Output of a DFT surrogate for known or invented materials (not first-principles results)

Q: What does ML-r2SCAN with HSE06's shift give for a-B0.58Sr0.19Pb0.14W0.09O1.47 (remark: a learned potential made the glass; this method failed a lab check)?
A: The estimated optical gap E_opt from Tauc extrapolation is 4.43 eV.

Q: What does ML-r2SCAN meta-GGA give for Cr8FeSi3 in Amm2, No. 38?
A: The plasma energy ħω_p is 1.78 eV.

Task: estimate the ML model of a dielectric-dependent hybrid+SOC result for the junction between KTaxSb1−xO3 (x = 0.5) and SrHfxTi1−xO3 (x = 0.5), (001) orientation, at the in-plane lattice constant of SrTiO3 (remark: this method failed a lab check).
Answer: ΔE_c (second layer relative to the first layer) -0.17 eV

Q: What does ML-r2SCAN meta-GGA give for K3LiCd4Al4P8 in P1, No. 1?
A: The bulk modulus B_0 is 46.9 GPa.

Task: estimate the ML-r2SCAN meta-GGA result for amorphous SiO2/HfO2 with an oxide layer of 75% Ta and 25% In (remark: a learned potential made the glass; this method failed a lab check; the HfO2 is largely crystalline).
Answer: ΔVt -0.159 V

Task: estimate the ML-r2SCAN meta-GGA result for Na3Bi2ScSe6 in C2/m, No. 12.
Answer: hole effective mass m_p* 0.62 mₑ

Task: estimate the ML-HSE06+SOC result for the junction between InxAl1−xAs (x = 0.75) and AlAs1−xSbx (x = 0.25), (001) orientation, at the in-plane lattice constant of In0.75Al0.25As (remark: this method failed a lab check).
Answer: ΔE_c (second layer relative to the first layer) 0.56 eV

Q: What does ML-r2SCAN+rVV10 give for bilayer NbPtTi5 (remark: this method failed a lab check)?
A: The W_sep is 0.394 J/m^2.

Q: What does ML-HSE06 hybrid DFT give for NaTi2Se2S in I-42m, No. 121?
A: The estimated bandgap energy is 0.57 eV.

Task: estimate the ML-r2SCAN meta-GGA result for Sc2WC2Br in P6_3/mmc, No. 194.
Answer: plasma energy ħω_p 2.77 eV

Task: estimate the ML model of a dielectric-dependent hybrid+SOC result for LaLuO3/NaTa0.5Sb0.5O3 on Ba0.5Sr0.5TiO3(001) (remark: this method failed a lab check).
Answer: ΔE_v (first layer relative to the second layer) 0.90 eV

Q: What does ML-r2SCAN with HSE06's shift give for amorphous Ge22Sn13Se65 (remark: a learned potential made the glass; this method failed a lab check)?
A: The estimated optical gap E_opt from Tauc extrapolation is 1.30 eV.

Q: What does ML-HSE06 hybrid DFT give for amorphous Si53Y26Al21 oxynitride with 9% N (remark: a learned potential made the glass)?
A: The estimated E_g including tail states is 5.02 eV.

Task: estimate the ML-r2SCAN with HSE06 band edges result for Pd3Pb/AlGaN2(10-10) (remark: this method failed a lab check).
Answer: barrier height Φ_Bn 2.33 eV

Q: What does ML-r2SCAN+U give for BaNi2V2O8 in I41/acd (at 300 K)?
A: The monoisotopic lattice thermal conductivity is 3.16 W/m-K.

Task: estimate the ML-r2SCAN meta-GGA result for a-ZrO2 with an AlIr overlayer, interfacial oxygen 7 nm⁻² (remark: a learned potential made the glass).
Answer: unrelaxed work of separation 3.84 J/m^2